# Surrogate-model predictions for known or invented materials

With ML-DFT-r2SCAN, we obtain for Mg4RhPtSi2 (P-6m2) an elastic constant (C11) of 251 GPa.
With ML-DFT-r2SCAN, we obtain for Mg3Ag3SbAs2 (P-62m, hexagonal) an elastic constant (C11) of 116 GPa.
With ML-DFT-r2SCAN, we obtain for Ca2Sb4AuAs3 (P-4m2, tetragonal) an elastic constant (C11) of 71 GPa.
With ML-DFT-r2SCAN, we obtain for Sc6Ga3Fe7B9 (I-43m, cubic) an elastic constant (C11) of 271 GPa.
With ML-DFT-r2SCAN, we obtain for Sr5Mo2H7 (P-1, triclinic) an elastic constant (C11) of 71 GPa.
With ML-DFT-r2SCAN, we obtain for Sc3InPd3S4 (P213, cubic) an elastic constant (C11) of 143 GPa.
Calculations on SrCoRuSi2 (I-4m2, tetragonal) with ML-DFT-r2SCAN yield an elastic constant (C11) of 215 GPa.
Calculations on GaRh2P2 (I4/mmm, tetragonal) with ML-DFT-r2SCAN yield an elastic constant (C11) of 204 GPa.
With ML-DFT-r2SCAN, we obtain for Pd5AuZn6 (Im-3) an elastic constant (C11) of 209 GPa.
With ML-DFT-r2SCAN, we obtain for HfWAs2 (Imm2, orthorhombic) an elastic constant (C11) of 278 GPa.
Calculations on SrAl2Te4 (P-42m) with ML-r2SCAN+rVV10 yield an elastic constant (C11) of 58 GPa.
Calculations on Mg2Pd3As (R-3m, rhombohedral) with ML-DFT-r2SCAN yield an elastic constant (C11) of 185 GPa.
Calculations on Bi4HBr6 (Pmn21) with ML-r2SCAN+rVV10 yield an elastic constant (C11) of 31 GPa.
With ML-DFT-r2SCAN, we obtain for Mg2Pt3Zn2 (C2/m, monoclinic) an elastic constant (C11) of 183 GPa.
With ML-DFT-r2SCAN, we obtain for YMgRh6 (P4/mmm) an elastic constant (C11) of 257 GPa.
With ML-DFT-r2SCAN, we obtain for NiY4Cu5 (P4/mmm, tetragonal) an elastic constant (C11) of 128 GPa.